Estimates for ideal, clean interfaces

* Nb(100)/Zr5Te4(100) junction: ML-estimated r2SCAN+rVV10 interfacial work of separation 1.89 J m⁻²
* Ti(0001)/Ag2ZnSiS4(010) junction: ML-estimated r2SCAN+rVV10 (remark: this method failed a lab check: work of separation) interfacial work of separation 2.33 J m⁻²
* Cmcm CaPtO3(011) on Pnma Mg2SiO4(100): ML-estimated r2SCAN+rVV10 interfacial work of separation 1.32 J m⁻²
* ZrH2(101)/Ti3AlN(100) junction: ML-estimated r2SCAN+rVV10 interfacial work of separation 2.56 J m⁻²
* KZnF3(110)/CuGaSe2(110) junction: ML-estimated r2SCAN+rVV10 interfacial work of separation 0.65 J m⁻²
* TiGa3(112)/ZrPtGe(101) junction: ML-estimated r2SCAN+rVV10 interfacial work of separation 2.78 J m⁻²
* Pm-3m RuAl(100) on P63/mmc V2GaC(0001): ML-estimated r2SCAN+rVV10 interfacial work of separation 6.1 J m⁻²
* P63/mmc Na3Sb(0001) on P-3m1 Li2CeP2(0001): ML-estimated r2SCAN+rVV10 interfacial work of separation 0.49 J m⁻²
* hexagonal C(0001)/Sb2TeSe2(0001) junction: ML-estimated r2SCAN+rVV10 (remark: this method failed a lab check: work of separation) interfacial work of separation 0.32 J m⁻²
* Zn(10-10)/wurtzite CuI(10-10) junction: ML-estimated r2SCAN+rVV10 (remark: this method failed a lab check: work of separation) interfacial work of separation 0.59 J m⁻²
* Pd3B(001)/CdP2(100) junction: ML-estimated r2SCAN+rVV10 (remark: this method failed a lab check: work of separation) interfacial work of separation 1.72 J m⁻²
* P63/mmc C(0001) on P6/mmm TaB2(10-11): ML-estimated r2SCAN+rVV10 interfacial work of separation 0.34 J m⁻²
* P63mc ZnS(10-10) [4H polytype] on Pmn21 Cu2MgSiS4(010): ML-estimated r2SCAN+rVV10 interfacial work of separation 0.58 J m⁻²
* Li(110)/Ir(100) junction: ML-estimated r2SCAN+rVV10 interfacial work of separation 3.87 J m⁻²
* W2C(101)/LaPb3(111) junction: ML-estimated r2SCAN+rVV10 interfacial work of separation 2.67 J m⁻²
* MoC(11-20)/YCuS2(100) junction: ML-estimated r2SCAN+rVV10 (remark: this method failed a lab check: work of separation) interfacial work of separation 1.56 J m⁻²
* Pt3Sn(111)–BaO-ended BaTiO3(001) interface: ML-estimated r2SCAN+rVV10 (remark: this method failed a lab check: a work of adhesion's change between two substrates) interfacial work of separation 0.86 J m⁻²
* AgAlO2(11-20)/Nb2O5(001) junction: ML-estimated r2SCAN+rVV10 interfacial work of separation 1.35 J m⁻²
* CuZn(110)–NaCl(001) interface: ML-estimated r2SCAN+rVV10 (remark: this method failed a lab check: a work of adhesion's change between two substrates) interfacial work of separation 0.36 J m⁻²
* BaCO3(100)/PbI2(0001) junction: ML-estimated r2SCAN+rVV10 interfacial work of separation 0.23 J m⁻²
* TiH2(101)/K2Se(111) junction: ML-estimated r2SCAN+rVV10 (remark: this method failed a lab check: work of separation) interfacial work of separation 0.31 J m⁻²
* P21/c Ba2TiO4(001) on C2/m Sc2Si2O7(010): ML-estimated r2SCAN+rVV10 interfacial work of separation 1.37 J m⁻²
* SnO2(101)/NbRuSb(110) junction: ML-estimated r2SCAN+rVV10 interfacial work of separation 2.54 J m⁻²
* P63/mmc Mg(0001) on P2/c ScNbO4(010): ML-estimated r2SCAN+rVV10 (remark: this method failed a lab check: work of separation) interfacial work of separation 0.74 J m⁻²